Estimates for ideal, clean interfaces

Crystal & Functional & Remark & Work of separation [J/m2] \\
\hline
ζ-Fe2N-type V$_2$C(110)/D03 LaMg$_3$(100) stack & ML-r²SCAN+rVV10 & - & 2.8 \\
trigonal NiTe$_2$(0001)/cubic Nb$_3$Sn(111) stack & ML-r²SCAN+rVV10 & - & 2.4 \\
P63/mmc Hf2S(10-12) on Pmmn Cu3Ge(001) & ML-r²SCAN+rVV10 & - & 3.1 \\
cubic antiperovskite Ca$_3$PN(110)/orthorhombic BaSiN$_2$(010) stack & ML-r²SCAN+rVV10 & - & 0.8 \\
hexagonal V$_2$AlC(10$\bar{1}$0)/cubic AuZn(100) stack & ML-r²SCAN+rVV10 & - & 2.3 \\
eulytine-type Bi$_4$Ge$_3$O$_{12}$(100)/sillenite-type Bi$_{12}$GeO$_{20}$(100) stack & ML-r²SCAN+rVV10 & - & 1 \\
P63/mmc Ru(10-11) on F-43m ZnS(100) & ML-r²SCAN+rVV10 & this method failed a lab check: work of separation & 2.5 \\
Pm-3m MgAu(100) on Pna21 CdP2(010) & ML-r²SCAN+rVV10 & this method failed a lab check: work of separation & 1.2 \\
Pb(001) on SiC(110) (zinc blende structure) & ML-r²SCAN+rVV10 & this method failed its lab check & 1.4 \\
bct In(101)/cubic YPd$_3$(100) stack & ML-r²SCAN+rVV10 & - & 3.1 \\
R-3m NaHoS2(10-14) on R-3m SnSb2Te4(0001) & ML-r²SCAN+rVV10 & - & 0.3 \\
hexagonal YGa$_2$(10$\bar{1}$1)/hexagonal close-packed Os(0001) stack & ML-r²SCAN+rVV10 & - & 3.5 \\
B1 TbTe(100)/cubic LaSn$_3$(100) stack & ML-r²SCAN+rVV10 & - & 0.9 \\
tetragonal Nb$_3$B$_2$(100)/orthorhombic SrSn(111) stack & ML-r²SCAN+rVV10 & - & 2.3 \\
rhombohedral Pt$_2$Te$_3$(0001)/B1 ErAs(100) stack & ML-r²SCAN+rVV10 & - & 0.6 \\
CsCl-type HoRh(111)/rhombohedral Al$_2$O$_3$(0001) stack & ML-r²SCAN+rVV10 & this method failed a lab check: work of separation & 3.1 \\
tetragonal NbP(001)/hexagonal PrBr$_3$(10$\bar{1}$0) stack & ML-r²SCAN+rVV10 & this method failed a lab check: work of separation & 1.1 \\
P-1 HfZrO4(001) [baddeleyite (001)] on Fm-3m ZrO2(110) & ML-r²SCAN+rVV10 & - & 2.2 \\
hexagonal Mg(0001)/tetragonal ZnSnAs$_2$(110) stack & ML-r²SCAN+rVV10 & this method failed a lab check: work of separation & 1.1 \\
P63/mmc Be(0001) on Pnma NiSi(001) & ML-r²SCAN+rVV10 & - & 2.9 \\
NiAs-type RhTe(10$\bar{1}$0)/hexagonal perovskite Ba$_5$Nb$_4$O$_{15}$(0001) stack & ML-r²SCAN+rVV10 & this method failed a lab check: work of separation & 0.3 \\
AgMg(110) on top of Sc-terminated ScB$_2$(11$\bar{2}$1) (aluminium diboride type) & ML-r²SCAN+rVV10 & this method has passed no lab check, and failed one on pairs that react & 1.6 \\
cubic TaC(100)/orthorhombic ZrSi(010) stack & ML-r²SCAN+rVV10 & - & 1.8 \\
CaCu5-type ThIr$_5$(0001)/orthorhombic Fe$_3$C(010) stack & ML-r²SCAN+rVV10 & - & 5.9 \\
cubic Sr$_3$SnO(110)/hexagonal Nb$_5$N$_6$(10$\bar{1}$0) stack & ML-r²SCAN+rVV10 & - & 1.8 \\
hexagonal Ti(0001)/cubic InP(110) stack & ML-r²SCAN+rVV10 & this method failed a lab check: work of separation & 2.8 \\
body-centered cubic Li(100)/tetragonal Nb$_5$Se$_4$(100) stack & ML-r²SCAN+rVV10 & - & 1.1 \\
cubic LaSb(100)/monoclinic TaON(11$\bar{1}$) stack & ML-r²SCAN+rVV10 & this method failed a lab check: work of separation & 1 \\
Fd-3m C(100) on I-42d CuGaS2(110) & ML-r²SCAN+rVV10 & - & 3.2 \\
trigonal HfS$_2$(0001)/cubic GaP(110) stack & ML-r²SCAN+rVV10 & - & 0.2 \\
cubic LaPb$_3$(110)/orthorhombic ScAlN$_2$(010) [wurtzite (10-10)] stack & ML-r²SCAN+rVV10 & this method failed a lab check: work of separation & 1.6 \\
tetragonal ZrAl$_3$(101)/B2 NdHg(110) stack & ML-r²SCAN+rVV10 & - & 2.2 \\